{"compound": "RbBF4", "space_group": "Cmcm", "method": "ML-DFT (r2SCAN)", "ionic contribution to the dielectric constant": 2.62}
{"compound": "Sr₆Ca₂SiGe₃S₁₆", "space_group": "Pnma", "method": "ML-DFT (r2SCAN)", "ionic contribution to the dielectric constant": 6.8}
{"compound": "K₂Li(NH₂)₃", "space_group": "P4₂/m", "method": "ML-DFT (r2SCAN)", "ionic contribution to the dielectric constant": 8.6}
{"compound": "bismuth manganese sulfide (Bi₄MnS₇)", "space_group": "C2/m", "method": "ML-r2SCAN and PBEsol+U", "ionic contribution to the dielectric constant": 84}
{"compound": "Rh₆(ScO₃)₅F₃", "space_group": "P6₃/m", "method": "ML-DFT (r2SCAN)", "ionic contribution to the dielectric constant": 9.3}
{"compound": "UH₈C₁₄O₆", "space_group": "C2/m", "method": "ML-r2SCAN and r2SCAN+rVV10", "ionic contribution to the dielectric constant": 1.29}
{"compound": "CsNH₂SCl₃", "space_group": "P2₁/c", "method": "ML-DFT (r2SCAN)", "ionic contribution to the dielectric constant": 3.53}
{"compound": "lithium cadmium zinc fluoride (Li₂CdZnF₆)", "space_group": "R3", "method": "ML-DFT (r2SCAN)", "ionic contribution to the dielectric constant": 5.1}
{"compound": "Fr₂NaYAl₃ZnF₁₇", "space_group": "R3̄m", "method": "ML-DFT (r2SCAN)", "ionic contribution to the dielectric constant": 5.1}
{"compound": "Pm₃PO₃", "space_group": "P2₁2₁2₁", "method": "ML-DFT (r2SCAN)", "ionic contribution to the dielectric constant": 15.8}
{"compound": "YZnAsO", "space_group": "P4/nmm", "method": "ML-DFT (r2SCAN)", "ionic contribution to the dielectric constant": 14.8}
{"compound": "Ca3Fe2O6", "space_group": "Fmm2", "method": "ML-r2SCAN+U and HSE06", "ionic contribution to the dielectric constant": 15.4}
{"compound": "SnGe2Si", "space_group": "I-42d", "method": "ML-DFT (r2SCAN)", "ionic contribution to the dielectric constant": 0.236}
{"compound": "Cs₃Pb₂(CO₃)₃I", "space_group": "C2/m", "method": "ML-DFT (r2SCAN)", "ionic contribution to the dielectric constant": 8.1}
{"compound": "barium fluorapatite (Ba₅(PO₄)₃F)", "method": "ML-DFT (r2SCAN)", "ionic contribution to the dielectric constant": 6.7}
{"compound": "sodium calcium gallium phosphide (NaCaGa₃P₄)", "space_group": "P1", "method": "ML-DFT (r2SCAN)", "ionic contribution to the dielectric constant": 7.0}